monolayer SnO on Pt(100)
functional: ML-r²SCAN+rVV10 with HSE06 band edges
remark: this method failed a lab check
n-type SBH: 2.04 eV

Mo (111)/1L-ZrS2
functional: ML-r²SCAN+rVV10 with HSE06 band edges
remark: this method failed a lab check
n-type SBH: 0.53 eV

monolayer α-In2Se3 (octahedral In down) on Co(10-10)
functional: ML-r²SCAN+rVV10 with HSE06 band edges
remark: this method failed a lab check
n-type SBH: -0.16 eV

Mo (110)/1L-MoSi2N4
functional: ML-r²SCAN+rVV10 with HSE06 band edges
remark: this method failed a lab check
n-type SBH: -0.05 eV

monolayer WS2 on NiSi2(111)
functional: ML-r²SCAN+rVV10 with HSE06 band edges
remark: this method failed a lab check
n-type SBH: 0.75 eV

Ti2CCl2/1L-SnS2
functional: ML-r²SCAN+rVV10 with HSE06 band edges
remark: this method failed a lab check
n-type SBH: 0.25 eV

ZrC (100)/1L-α-In2Se3 (tetrahedral In down)
functional: ML-r²SCAN+rVV10 with HSE06 band edges
remark: this method failed a lab check
n-type SBH: 0.19 eV

NiSi2 (110)/1L-ZrNCl
functional: ML-r²SCAN+rVV10 with HSE06 band edges
remark: this method failed a lab check
n-type SBH: 0.27 eV

ZrSiSe/1L-GaTe
functional: ML-r²SCAN+rVV10 with HSE06 band edges
remark: this method failed a lab check
n-type SBH: 1.33 eV

Pt (110)/1L-SnSe2
functional: ML-r²SCAN+rVV10 with HSE06 band edges
remark: this method failed a lab check
n-type SBH: 0.12 eV

RhTe2/1L-ZrS2
functional: ML-r²SCAN+rVV10 with HSE06 band edges
remark: this method failed a lab check
n-type SBH: 0.31 eV

ZrSiS/1L-GaSe
functional: ML-r²SCAN+rVV10 with HSE06 band edges
remark: this method failed a lab check
n-type SBH: 1.49 eV

ZrTe2/1L-WS2
functional: ML-r²SCAN+rVV10 with HSE06 band edges
remark: this method failed a lab check
n-type SBH: 1.19 eV

NbSe2/1L-BiOBr
functional: ML-r²SCAN+rVV10 with HSE06 band edges
remark: this method failed a lab check
n-type SBH: 0.87 eV

monolayer α-In2Se3 (tetrahedral In down) on In(001)
functional: ML-r²SCAN+rVV10 with HSE06 band edges
remark: this method failed a lab check
n-type SBH: 0.15 eV

monolayer MoSi2N4 on NbN(100)
functional: ML-r²SCAN+rVV10 with HSE06 band edges
remark: this method failed a lab check
n-type SBH: -0.15 eV

VTe2/1L-arsenene
functional: ML-r²SCAN+rVV10 with HSE06 band edges
remark: this method failed a lab check
n-type SBH: 1.19 eV

Pb (100)/1L-PdSe2
functional: ML-r²SCAN+rVV10 with HSE06 band edges
remark: this method failed a lab check
n-type SBH: 0.68 eV

NiAl (110)/1L-Sb2Te3
functional: ML-r²SCAN+rVV10 with HSE06 band edges
remark: this method failed a lab check
n-type SBH: -0.26 eV

ZrN (100)/1L-GaTe
functional: ML-r²SCAN+rVV10 with HSE06 band edges
remark: this method failed a lab check
n-type SBH: 0.30 eV

Pt (111)/1L-phosphorene
functional: ML-r²SCAN+rVV10 with HSE06 band edges
remark: this method failed a lab check
n-type SBH: 0.37 eV

Cu (110)/1L-ZrS2
functional: ML-r²SCAN+rVV10 with HSE06 band edges
remark: this method failed a lab check
n-type SBH: 0.35 eV

ZrSiTe/1L-GaSe
functional: ML-r²SCAN+rVV10 with HSE06 band edges
remark: this method failed a lab check
n-type SBH: 1.56 eV

Sb (01-12)/1L-h-BN
functional: ML-r²SCAN+rVV10 with HSE06 band edges
remark: this method failed a lab check
n-type SBH: 3.00 eV